Estimates, from a fitted model

Columns: ML-estimated indentation hardness [gigapascals]; ML-estimated thermal conductivity κ [W/(m K)]; ML-estimated Debye temperature [K]; ML-estimated volume per atom [Å³ per atom]; ML-estimated ΔH_f [eV atom⁻¹]
Pd0.05Ni0.95 | 1.27, 148, 450, 11.13, -0.02
IF3 | 1.65, 1.14, 170, 17.30, -1.33
GdCuZnS3 | 2.64, 1.10, 280, 19.45, -1.39
Ag3Se2 | 0.448, 0.384, 160, 21.6, -0.11
Ti0.7Zr0.3B2 | 25.4, 96, 1100, 9.06, -1.08
CeRh2.94Ni0.06C | 4.87, 3.25, 290, 14.50, -0.57
Bi0.2Pb0.8 | 0.394, 11.9, 99, 30.7, -0.05
Ta5Si4 | 15.9, 15.3, 430, 15.34, -0.58